Machine-learning estimates, not calculations

Pbcn Mo2C(111) on R-3c Ga2O3(01-12) by ML-predicted r2SCAN+rVV10 (remark: this method failed a lab check: work of separation) -> work of separation 2.2 J/m2
hexagonal NbN (101̄0)/cubic HoRh (111) by ML-predicted r2SCAN+rVV10 -> work of separation 2.8 J/m2
cubic TiRe (111)/hexagonal Co (0001) by ML-predicted r2SCAN+rVV10 -> work of separation 4.4 J/m2
Pm-3m TiRe(100) on I41/amd Mg2NF(001) by ML-predicted r2SCAN+rVV10 (remark: this method failed a lab check: work of separation) -> work of separation 2.1 J/m2
tetragonal Co₂B (101)/cubic FeRh (100) by ML-predicted r2SCAN+rVV10 -> work of separation 4.8 J/m2
tetragonal CoPt (100)/hexagonal Pt₂Ge (101̄1) by ML-predicted r2SCAN+rVV10 -> work of separation 3.6 J/m2
Co (0001) on Al-ended Ta₂AlC (0001) by ML-predicted r2SCAN+rVV10 (remark: this method has passed no lab check, and failed one on pairs that react) -> work of separation 3.9 J/m2
Ni (111) on BeAl₂O₄ (100) by ML-predicted r2SCAN+rVV10 (remark: this method failed a lab check: a work of adhesion's change between two substrates) -> work of separation 1.8 J/m2
cubic NbRh₃ (111)/rhombohedral CuRhO₂ (101̄4) by ML-predicted r2SCAN+rVV10 (remark: this method failed a lab check: work of separation) -> work of separation 3.1 J/m2
tetragonal Pt₃Ge (112)/orthorhombic SrHfO₃ (001) by ML-predicted r2SCAN+rVV10 (remark: this method failed a lab check: work of separation) -> work of separation 1.5 J/m2
Pd (111) on Ta₂Si (112) by ML-predicted r2SCAN+rVV10 (remark: this method has passed no lab check, and failed one on pairs that react) -> work of separation 4.5 J/m2
Cd (0001) on C-ended W₂C (110) by ML-predicted r2SCAN+rVV10 (remark: this method has passed no lab check, and failed one on pairs that react) -> work of separation 1.7 J/m2